# A fitted model's guesses for real and hypothetical materials

formula; space group; system; functional; remark; result
V9W5Se24; Cm, no. 8; -; ML-r²SCAN; -; estimated band gap Eg 0.00 eV
TbV2Ga2; I4/mmm, no. 139; -; ML-r²SCAN; -; room-temperature resistivity 45.0 micro-ohm cm
C6H14Cl5MoN2O2; P-1, no. 2; -; ML-HSE; -; estimated band gap Eg 2.70 eV
Ba6Ni(100) surface; P-1, no. 2; -; an ML model of the study of adsorption in HSE06+D4 (starting from r2SCAN's structures); -; HSE06-D4 adsorption energy of HCOO -3.53 eV
non-crystalline S-Se-Ga-Ti (16 at.% Se, 12 at.% Ga and 4 at.% Ti, balance S); -; -; ML-HSE; a learned potential made the glass; estimated E_gap (excl. tail states) 2.09 eV
LiZn (100)/Ta2Se3 (10-1) junction; -; -; ML-r2SCAN+rVV10; this method failed a lab check; work per unit area to separate the interface into two free surfaces 0.92 J/m²
Ir; Fm-3m, no. 225; isolated Pd solute atom; ML-r²SCAN; -; solution energy E_sol (elemental solute reference) 0.63 eV
Sc2MgB6; P6/mmm, no. 191; -; ML-r²SCAN; -; K0 180 GPa